Machine-learning estimates for possibly hypothetical materials.

ML-r²SCAN+rVV10 predicts that a rhombohedral K$_{2}$CsMoO$_{3}$F$_{3}$(10-11) slab (R3, no. 146) has a surface energy of 0.4 J/m2.
ML-DFT-PBEsol predicts that the (41-50) surface of Ca5La3S8 (R-3m) has a surface energy of 0.6 J/m2.
ML-DFT-r2SCAN predicts that a tetragonal HfFe$_{2}$O$_{4}$(103) slab (I4$_{1}$/amd, no. 141) has a surface energy of 1.0 J/m2.
ML-DFT-r2SCAN predicts that a cubic Sn$_{15}$BiTe$_{16}$(111) slab (Im-3m, no. 229) has a surface energy of 0.2 J/m2.
ML-DFT-r2SCAN predicts that the (101) surface of LaPt (Pnma) has a surface energy of 1.0 J/m2.
ML-DFT-r2SCAN gives the (01-15) surface of Rh2W3Re (R-3m) a surface energy of 3.1 J/m2.
ML-DFT-r2SCAN predicts that the (10-14) surface of Sr2Cu3Mn14 (R-3m) has a surface energy of 1.3 J/m2.
ML-DFT-r2SCAN predicts that a trigonal La$_{2}$O$_{3}$(10-11) slab (P-3m1, no. 164) has a surface energy of 0.8 J/m2.